amorphous Si$_{62}$P$_{10}$O$_{9}$H$_{19}$ (ρ = 1.943 g/cm³) by ML-r²SCAN+rVV10 (remark: a learned potential made the glass) -> E 63 GPa
amorphous Pb$_{43}$As$_{24}$S$_{33}$ by ML-r²SCAN+rVV10 (remark: a learned potential made the glass) -> E 26.0 GPa
amorphous In59Sn17W15Mg9 oxide by ML-r²SCAN+rVV10 (remark: a learned potential made the glass) -> E 101 GPa
amorphous B$_{0.58}$Si$_{0.42}$O$_{1.041}$N$_{0.446}$ by ML-r²SCAN+rVV10 (remark: a learned potential made the glass) -> E 69 GPa
amorphous 24.4In$_{2}$O$_{3}$·22.8Bi$_{2}$O$_{3}$·42.5HfO$_{2}$·10.2Ga$_{2}$O$_{3}$ by ML-r²SCAN+rVV10 (remark: a learned potential made the glass) -> E 87 GPa
amorphous 42.5SiO$_{2}$·42.5GeO$_{2}$·14.9Nb$_{2}$O$_{5}$ by ML-r²SCAN+rVV10 (remark: a learned potential made the glass) -> E 52.7 GPa
amorphous B55H15Si16O14 at 2.290 g/cm³ by ML-r²SCAN+rVV10 (remark: a learned potential made the glass) -> E 170 GPa
amorphous 35.1Al$_{2}$O$_{3}$·37.8HfO$_{2}$·27ZrO$_{2}$ by ML-r²SCAN+rVV10 (remark: a learned potential made the glass) -> E 150 GPa
amorphous 38.7Al$_{2}$O$_{3}$·35.8B$_{2}$O$_{3}$·14.2Li$_{2}$O·11.3SiO$_{2}$ by ML-r²SCAN+rVV10 (remark: a learned potential made the glass) -> E 78 GPa
amorphous Al$_{40}$Se$_{27}$S$_{33}$ by ML-r²SCAN+rVV10 (remark: a learned potential made the glass) -> E 43.5 GPa
amorphous (SiO$_{2}$)$_{0.73}$(ZrO$_{2}$)$_{0.27}$ by ML-r²SCAN+rVV10 (remark: a learned potential made the glass) -> E 69 GPa
amorphous (La$_{2}$O$_{3}$)$_{0.94}$(Al$_{2}$O$_{3}$)$_{0.06}$ by ML-r²SCAN+rVV10 (remark: a learned potential made the glass) -> E 78 GPa